# Surrogate-model predictions for known or invented materials (not calculations)

Calculations on the BaWO4 (001)–Pb (001) interface with ML-r2SCAN+rVV10 with HSE06 band edges yield an n-type Schottky barrier height of 2.1 eV. Calculations on Tl(0001) on NaCl(001) (rock salt structure) with ML-r2SCAN+rVV10 with HSE06 band edges yield an n-type Schottky barrier height of 2.5 eV. Calculations on the SrMoO4 (001)–Hf (0001) interface with ML-r2SCAN+rVV10 with HSE06 band edges yield an n-type Schottky barrier height of 0.6 eV. With ML-r2SCAN+rVV10 with HSE06 band edges, we obtain for the YVO4 (110)–RuAl (110) interface an n-type Schottky barrier height of 0.4 eV. Calculations on Ru(0001) on KBr(110) (rock salt structure) with ML-r2SCAN+rVV10 with HSE06 band edges yield an n-type Schottky barrier height of 2.1 eV. With ML-r2SCAN+rVV10 with HSE06 band edges, we obtain for the KTaO3 (110)–CuAu (101) interface an n-type Schottky barrier height of -0.2 eV. Calculations on Sb(0001) on KCl(110) (rock salt structure) with ML-r2SCAN+rVV10 with HSE06 band edges yield an n-type Schottky barrier height of 3.5 eV. Calculations on the TeO2 (100)–Ir (001) interface with ML-r2SCAN+rVV10 with HSE06 band edges yield an n-type Schottky barrier height of 2.4 eV. Calculations on the YVO4 (110)–Ti (0001) interface with ML-r2SCAN+rVV10 with HSE06 band edges yield an n-type Schottky barrier height of 0.4 eV. Calculations on the ZnWO4 (010)–Bi (0001) interface with ML-r2SCAN+rVV10 with HSE06 band edges yield an n-type Schottky barrier height of 0.7 eV. With ML-r2SCAN+rVV10 with HSE06 band edges, we obtain for the LiNbO3 (11−20)–V (110) interface an n-type Schottky barrier height of 0.7 eV. Calculations on the Sr-ended SrHfO3 (010)–Ir (001) interface with ML-r2SCAN+rVV10 with HSE06 band edges yield an n-type Schottky barrier height of 2.6 eV.